# Machine-learning estimates for known or invented materials (not simulated directly)

GaSnTaO6 [P-31c], Cl on O's site
functional: ML-DFT-HSE06
remark: further charges may be stable
trap level Et − Ev (+/0): 4.2 eV

Th12As3Ru7C10 [R3]
functional: an ML model of the bands' velocities (r²SCAN, with PBEsol's spin-orbit correction)
intraband plasma energy at the r2SCAN level: 1.5 eV

Pm-3n W(100) on I41/amd BaCu2O2(001)
functional: ML-r²SCAN+rVV10 with HSE06 band edges
remark: this method failed a lab check
electron injection barrier: 0.7 eV

iridium(001)–ZrO2-terminated barium zirconate (001) (cubic perovskite type) interface
functional: ML-r²SCAN+rVV10 with HSE06 band edges
electron injection barrier: 2.2 eV

amorphous As20Ge12Ga12Te56
functional: ML-r²SCAN+D3
remark: a learned potential made the glass
formation energy per atom (ΔEf): 0.0 eV per atom

Ca4Au2O9 [P-3c1], O on Au's site, in the growth that favours it most
functional: ML-r²SCAN with HSE06 band edges
remark: further charges may be stable
ΔHf (EF = E_VBM + Eg/2): 4.3 eV

Bi2TiO5 [Pnma]
functional: ML-DFT-HSE06
predicted band gap: 3.5 eV

Ga15FeSb12As3N [P21]
functional: ML-r²SCAN+rVV10
shear modulus of elasticity: 34 GPa

Sr2Na2RbBr7 [I4/mmm]
functional: ML-DFT-HSE06
predicted band gap: 5.2 eV

Ti4BSn3 [C2/m], (3 1 -1) surface plane
functional: ML-DFT-r2SCAN
work function: 4.2 eV

MgHf4P6O24 [R-3], 300 K
functional: ML-DFT-r2SCAN
phonon thermal conductivity of the isotopically pure crystal: 1.6 W m-1 K-1

non-crystalline titanium yttrium aluminum oxynitride (Ti0.79Y0.14Al0.07O0.55N0.897)
functional: ML-DFT-r2SCAN
remark: a learned potential made the glass
static relative permittivity: 32